Estimates, from a fitted model

For each compound: ML-estimated band gap [eV]; ML-estimated thermal conductivity [W/(m K)]; ML-estimated highest zone-center phonon frequency [THz]; ML-estimated volume per atom [Å³]
LiGdZnWO6 (C2/m): 3.81, 2.00, 24.8, 11.4
KRb(FSe4)2: 2.07, 0.75, 11.0, 27
Sn0.99Pb0.01O2: 3.69, 78, 23.6, 11.9
SrYbCuSe3: 1.70, 1.18, 5.93, 24
Cs6SmSb2BrO7: 3.39, 0.58, 20.4, 27
Zn0.7Cd0.3Se: 2.29, 3.53, 6.72, 24
Li2.7Rb0.3N: 1.95, 3.75, 21.5, 13.5
EuCdBSe4: 1.79, 1.52, 17.8, 24